Q: What does ML-r2SCAN give for La₂Ni₄Ga₃Zr [P4̄m2]?
A: The interband imaginary permittivity ε″ at 1.25 eV is 27.3.

Task: estimate the ML-r2SCAN+U result for Ce₃WO₈ [R3̄m].
Answer: interband imaginary permittivity ε″ at 1.25 eV 0.64

Q: What does ML-r2SCAN give for NdNi₂B₂C [I4/mmm]?
A: The interband imaginary permittivity ε″ at 1.25 eV is 15.7.

Task: estimate the ML-r2SCAN result for Zr₄VSe₈ [C2/m].
Answer: interband imaginary permittivity ε″ at 1.25 eV 6.6

Q: What does ML-r2SCAN give for LaY₂MgPt [P4/mmm]?
A: The interband imaginary permittivity ε″ at 1.25 eV is 25.0.

Q: What does ML-r2SCAN give for Pt2CrGa [I4/mmm]?
A: The interband imaginary permittivity ε″ at 1.25 eV is 35.0.

Task: estimate the ML-r2SCAN result for Ga₃Ag₃Pd₂Pt [I4/mmm].
Answer: interband imaginary permittivity ε″ at 1.25 eV 19.9

Q: What does ML-r2SCAN give for YLi2Ga [Cmcm]?
A: The interband imaginary permittivity ε″ at 1.25 eV is 29.6.

Q: What does ML-r2SCAN give for NbW₂O₈ [P2₁/m]?
A: The interband imaginary permittivity ε″ at 1.25 eV is 1.92.

Q: What does ML-r2SCAN give for AuZr₂S₄ [Fd3̄m]?
A: The interband imaginary permittivity ε″ at 1.25 eV is 2.49.

Task: estimate the ML-r2SCAN result for HfZnSn₂ [P4/nmm].
Answer: interband imaginary permittivity ε″ at 1.25 eV 32.0

Q: What does ML-r2SCAN give for Ti₂PtGa [P4/mmm]?
A: The interband imaginary permittivity ε″ at 1.25 eV is 26.4.

Task: estimate the ML-r2SCAN result for DyLuCrMoC4 [P-6c2].
Answer: interband imaginary permittivity ε″ at 1.25 eV 23.2

Task: estimate the ML-r2SCAN result for Y₃Ni₅B₂ [P4/mbm].
Answer: interband imaginary permittivity ε″ at 1.25 eV 25.9

Task: estimate the ML-r2SCAN result for Sc₇Cu₃P₂ [Cmmm].
Answer: interband imaginary permittivity ε″ at 1.25 eV 22.4

Task: estimate the ML-r2SCAN result for Nb₅Zn [P6̄2m].
Answer: interband imaginary permittivity ε″ at 1.25 eV 48.4

Q: What does ML-r2SCAN give for V₂In₄Pd₉Pt₇ [P3m1]?
A: The interband imaginary permittivity ε″ at 1.25 eV is 43.3.

Task: estimate the ML-r2SCAN result for Ca2In2Ga [C2/m].
Answer: interband imaginary permittivity ε″ at 1.25 eV 25.1

Task: estimate the ML-r2SCAN result for La₂CuHf₂ [C2/m].
Answer: interband imaginary permittivity ε″ at 1.25 eV 39.9

Task: estimate the ML-r2SCAN result for Ca₂Cu₃InAl₄ [P4̄m2].
Answer: interband imaginary permittivity ε″ at 1.25 eV 16.2

Task: estimate the ML-r2SCAN result for ErFeAl₄ [Cmcm].
Answer: interband imaginary permittivity ε″ at 1.25 eV 32.4

Q: What does ML-r2SCAN give for Y₂Pt₂Cd [Immm]?
A: The interband imaginary permittivity ε″ at 1.25 eV is 22.0.

Task: estimate the ML-r2SCAN result for Cu₄Se₂S [C2/m].
Answer: interband imaginary permittivity ε″ at 1.25 eV 6.9

Q: What does ML-r2SCAN give for Ce2CuIn8 [P4/mmm]?
A: The interband imaginary permittivity ε″ at 1.25 eV is 41.5.

Task: estimate the ML-r2SCAN result for MgNi₂RhCu [P4/mmm].
Answer: interband imaginary permittivity ε″ at 1.25 eV 33.1

Task: estimate the ML-r2SCAN result for TeAl₁₅ [P4/mmm].
Answer: interband imaginary permittivity ε″ at 1.25 eV 66

Task: estimate the ML-r2SCAN result for SrLaSi₃ [Cmcm].
Answer: interband imaginary permittivity ε″ at 1.25 eV 24.3

Task: estimate the ML-r2SCAN result for Sn₅In₆ [Immm].
Answer: interband imaginary permittivity ε″ at 1.25 eV 50.7

Task: estimate the ML-r2SCAN result for MgSc₈Cu₅₁Si₁₄ [P6₃/mmc].
Answer: interband imaginary permittivity ε″ at 1.25 eV 31.7

Q: What does ML-r2SCAN give for Ta₂PdZn₃ [Fmmm]?
A: The interband imaginary permittivity ε″ at 1.25 eV is 30.2.

Q: What does ML-r2SCAN give for Ca₄N₃ [Cmmm]?
A: The interband imaginary permittivity ε″ at 1.25 eV is 1.65.

Q: What does ML-r2SCAN+rVV10 give for La₈AsO₄Se₃ [R3̄m]?
A: The interband imaginary permittivity ε″ at 1.25 eV is 9.5.